- Ba3Gd2Hf4O14 (space group C2): ML-hybrid DFT (HSE06) estimated band gap 5.39 eV